These calculated values have been blurred a little, so none is exact.

With exchange and correlation described by approximate r2SCAN (VASP, relaxed), the shift of the electron barrier for Se_Si in the film at the a-Ti0.50Si0.50/Si interface (sample 6, site 4, neighbors: 6 Ti, 1 Si) is about -0.10 eV.
For the shift of the electron barrier for Ga_Si at the a-Ti0.50Si0.50/Si contact (plane 3, site 1, 4 Si neighbours, sample 26), the approximate r2SCAN (Ansatz, on VASP's structure) value is about 0.19 eV.
In the approximate r2SCAN (VASP, unrelaxed, k points: 2) description of B substituting for Ge in plane 4 (site 3, 3 Ge and 1 Si neighbors) at the a-Ti0.50(Si,Ge)0.50/Si0.5Ge0.5 interface, sample 3, the shift of the electron barrier is 0.6 eV.
Entry for wide sample 6 of the C-doped a-Ti0.50(Si,Ge)0.50/Si0.5Ge0.5 contact stack (dopant on Ge site 24 of the film, coordination shell of 7 Ti): approximate HSE06 (VASP, unrelaxed) shift of the electron barrier = 0.1 eV.
What does approximate HSE06 with spin–orbit coupling give for the shift of the electron barrier of Ga_Si at the a-Ti0.50Si0.50/Si contact (plane 3, site 1, 4 Si neighbours, sample 7)? about 0.45 eV.
